formula	space group	system	theory	remark	result
Fm-3m Au(110) on P-4m2 InGaSb2(112) [zincblende (110)]	-	-	ML-r2SCAN+rVV10	this method failed a lab check	work of separation W_sep 1.5 J/m2
Ru₄Rh₃OF₂₀	P1̄	single Rh ↔ Ru site swap, charge: 0	ML-r2SCAN	-	formation energy of a close antisite pair 0.2 eV